Surrogate-model predictions

ML-HSE06 run on α-Al2O3, Ge on Al's site next to P on O's site finished: energy released by the reaction Ge_Al(+1) + P_O(+3) → Ge_Al–P_O(+4) = -0.57 eV
ML-predicted HSE06 run on diamond cubic Si in Fd-3m, Cu atom at an interstitial site beside Bi substituting for Si finished: binding energy of the neutral pair = 0.31 eV
ML-estimated HSE06 run on 4H-SiC, single As atom replacing C and one Zn atom in place of a host Si atom on neighbouring sites finished: binding energy (positive if they attract) (As_C(+1) + Zn_Si(-1) → As_C–Zn_Si(0)) = 1.01 eV
ML-predicted HSE06 run on wurtzite GaN in P63mc, Li on Ga's site next to Sn on Ga's site finished: binding energy of the -1 complex = 1.01 eV
estimated HSE06 run on monoclinic HfO2, Ba_Hf-O_i complex finished: equilibrium binding energy at the host's own trapped hole's level = 0.13 eV